Predictions of a model fitted to DFT for known or invented materials (not simulated directly):

a-Si–Te–Se (47 at.% Si, 9 at.% Te and 44 at.% Se) / ML-r²SCAN+rVV10 (remark: a learned potential made the glass) / mass per unit volume 3.38 g/cc
a-La0.5Zr0.4Ba0.1Ox / ML-r²SCAN+rVV10 (remark: a learned potential made the glass) / mass per unit volume 5.80 g/cc
amorphous Si41Sr33In26 oxide / ML-r²SCAN+rVV10 (remark: a learned potential made the glass) / mass per unit volume 4.29 g/cc
amorphous Si81Y14Al5 oxide / ML-r²SCAN+rVV10 (remark: a learned potential made the glass) / mass per unit volume 2.68 g/cc
amorphous Zn56Ge29Si15 oxide / ML-r²SCAN+rVV10 (remark: a learned potential made the glass) / mass per unit volume 4.59 g/cc
amorphous Si21W48Se31 / ML-r²SCAN+rVV10 (remark: a learned potential made the glass) / mass per unit volume 10.53 g/cc
amorphous Zr69Hf19Mg9Ti3 oxide / ML-r²SCAN+rVV10 (remark: a learned potential made the glass) / mass per unit volume 6.13 g/cc
amorphous Ni–Ir–Co alloy (63 at.% Ni, 30 at.% Ir and 7 at.% Co) / ML-r²SCAN (remark: a learned potential made the glass) / mass per unit volume 13.63 g/cc
amorphous Zn58Hf24B18 oxide / ML-r²SCAN+rVV10 (remark: a learned potential made the glass) / mass per unit volume 6.26 g/cc
amorphous Zr–Ti–Ni alloy (41 at.% Zr, 34 at.% Ti and 25 at.% Ni) / ML-r²SCAN (remark: a learned potential made the glass) / mass per unit volume 6.37 g/cc
a-SiPTiOx (Si:P:Ti = 78:12:10) / ML-r²SCAN+rVV10 (remark: a learned potential made the glass) / mass per unit volume 2.33 g/cc
amorphous Fe57B41Bi2 / ML-r²SCAN (remark: a learned potential made the glass) / mass per unit volume 7.05 g/cc
a-B0.69Ca0.18Si0.13Ox / ML-r²SCAN+rVV10 (remark: a learned potential made the glass) / mass per unit volume 2.30 g/cc
a-Zn–Sb–Te (41 at.% Zn, 34 at.% Sb and 25 at.% Te) / ML-r²SCAN+rVV10 (remark: a learned potential made the glass) / mass per unit volume 5.78 g/cc
a-Ti0.47Pb0.3K0.14Y0.09Ox / ML-r²SCAN+rVV10 (remark: a learned potential made the glass) / mass per unit volume 5.61 g/cc
amorphous In62Al29Sn9 oxide / ML-r²SCAN+rVV10 (remark: a learned potential made the glass) / mass per unit volume 5.95 g/cc